Machine-learning estimates, not calculations

Calculations on the O_N-Sn_Al complex in wurtzite AlN with ML-HSE06 (remark: shallow levels aren't counted) yield a position of the +2/0 level above the VBM of 3.08 eV. With estimated HSE06, we obtain for a complex of copper in place of one hafnium atom and sulfur in place of one oxygen atom in monoclinic HfO2 (remark: shallow levels aren't counted) a -1/-2 transition level relative to the CBM (downward) of 2.65 eV. Calculations on the Zr_Ga-V_Sb pair in zinc-blende GaSb with ML-HSE06 yield a binding energy at E_F = the conduction band's bottom of 1.05 eV. Calculations on the first-neighbour pair formed by Fe at a site normally held by Ga and a vacancy on the Ga sublattice in ZB GaAs with ML-HSE06 yield a binding energy of the complex formed via Fe_Ga(0) + v_Ga(-2) → Fe_Ga–v_Ga(-2) of 0.18 eV. With ML-estimated r²SCAN, we obtain for vanadium migration by the interstitial mechanism in LiTaO3 (space group R3c) (rhombohedral, charge +1) a migration barrier of 1.63 eV. With ML-predicted HSE06, we obtain for the F_C-Cl_i complex in 4H-SiC (space group P63mc) (remark: shallow levels aren't counted) a +1/0 level, VBM-referenced of 2.26 eV. With estimated HSE06, we obtain for Fe on Hf's site next to W on Zr's site in Hf0.5Zr0.5O2 in hafnia's polar orthorhombic form, with Hf and Zr in alternate (001) planes (remark: shallow levels aren't counted) a charge transition level (+1/0) below the conduction band minimum of 2.65 eV. With ML-estimated r2SCAN, we obtain for Mn migration by the vacancy mechanism in ZrN (space group Fm-3m) (rock-salt, on N's site, paired with a vacancy of N) a migration enthalpy of 3.8 eV. Calculations on mobile interstitial Co in the 0 charge state in ZnTe (zinc-blende) with surrogate r2SCAN yield a hopping barrier for long-range diffusion of 0.29 eV. With estimated HSE06, we obtain for C on O's site next to Sn on Zn's site in wurtzite ZnO a binding energy (positive if they attract) (C_O(-1) + Sn_Zn(+1) → C_O–Sn_Zn(0)) of 1.96 eV. Calculations on interstitial K next to interstitial K in α-quartz SiO2 with ML-predicted HSE06 (remark: shallow levels aren't counted) yield a ε(+2/0) referenced to the valence band edge of 5.05 eV. With ML-predicted HSE06, we obtain for B on In's site next to Hf on In's site in bixbyite In2O3 a Fermi-level-dependent binding energy at mid-gap of 0.18 eV. With ML-predicted r2SCAN, we obtain for Pt(i) [+1] in Al2O3 (corundum) a kinetic barrier to long-range diffusion of 1.93 eV. Calculations on P at a site normally held by C adjacent to Co substituting for C in cubic diamond (C) with ML-HSE06 yield a binding energy (positive if they attract) (Co_C(0) + P_C(+1) → Co_C–P_C(+1)) of -0.55 eV. With estimated HSE06, we obtain for the first-neighbour pair formed by one S atom in place of a host O atom and one Sr atom in place of a host Mg atom in MgO (space group Fm-3m) (remark: shallow levels aren't counted) a +2/+1 charge-state transition energy above the VBM of 0.77 eV. With ML-predicted HSE06, we obtain for the Si_Ca-Si_Ca pair in fluorite CaF2 (remark: shallow levels aren't counted) a thermodynamic +4/+2 level above the valence band of 5.38 eV. Calculations on the +3 state of Ti in interstitial configuration in ZrO2 (space group P42/nmc) (tetragonal) with ML-predicted r2SCAN yield a long-range migration barrier of 2.29 eV. Calculations on one Hf atom in place of a host Zn atom adjacent to substitutional Al on the Ga site in crystalline InGaZnO4, with Ga and Zn ordered in rows with ML-predicted HSE06 yield a binding energy with the Fermi level at the valence band's top of 0.07 eV. Calculations on Ca replacing a Mo atom paired with Ga at a Mo site in bulk 2H-MoS2 with ML-predicted HSE06 yield a binding energy in the neutral charge state of 1.12 eV. Calculations on a nearest-neighbor pair of a Cr_i interstitial and a Zr atom occupying a Ga site in monoclinic Ga2O3 with surrogate HSE06 yield a reaction energy gain for Zr_Ga(+1) + Cr_i(+3) → Zr_Ga–Cr_i(+4) of -1.17 eV. Calculations on the Na_Be substitutional defect paired with Li occupying one Be site at nearest-neighbour distance in wurtzite BeO with ML-HSE06 (remark: shallow levels aren't counted) yield a ε(0/-1) measured down from the conduction band edge of 8.29 eV. With ML-predicted r2SCAN, we obtain for S_int(+2) in bixbyite Sc2O3 a migration barrier of 1.57 eV. Calculations on the F interstitial directly beside interstitial Cr in germanium with ML-predicted HSE06 yield a pair binding energy (Cr_i(+2) + F_i(-1) → Cr_i–F_i(+1)) of 0.95 eV. With surrogate r2SCAN, we obtain for vacancy-mediated barium diffusion in BAs (space group F-43m) (zinc-blende, on B's site, paired with a vacancy of B, charge +2) a diffusion barrier of 3.98 eV. Calculations on Ca on Y's site next to Cu on Y's site in bixbyite Y2O3 with ML-HSE06 yield a binding energy (positive if they attract) (Ca_Y(-1) + Cu_Y(-2) → Ca_Y–Cu_Y(-3)) of -0.31 eV. Calculations on a complex of C substituting for Ga and a Cl atom at an interstitial site in wurtzite GaN with ML-estimated HSE06 yield a binding energy with the Fermi level at the valence band's top of 1.12 eV. With ML-predicted HSE06, we obtain for Re on the Ti sublattice as a nearest neighbour of a single H interstitial in tetragonal SrTiO3 (space group I4/mcm) (remark: shallow levels aren't counted) a E(+3/+2) − E_VBM of 2.51 eV. Calculations on C(i), q = +2 in SiGe, ordered as zinc blende (the real alloy is random) with ML-predicted r2SCAN yield a migration barrier of 0.83 eV. With ML-estimated r2SCAN, we obtain for interstitial tin diffusion in TiO2 (space group I41/amd) (anatase, charge +2) a diffusion barrier of 1.32 eV. Calculations on migration of interstitial Be in ZrSiO4 (space group I41/amd) (zircon-type, charge +2) with ML-predicted r2SCAN yield a kinetic barrier to long-range diffusion of 0.54 eV. With ML-estimated r2SCAN, we obtain for W_i carrying total charge +1 in ZnSe (zinc-blende) a migration barrier of 0.97 eV. With surrogate HSE06, we obtain for Cu on In's site next to Zr on Ga's site in CuAu-I ordered InGaAs2 (space group P-4m2) (an ordered alloy) (remark: shallow levels aren't counted) a thermodynamic charge transition level (0/-1) from the valence band of 0.08 eV.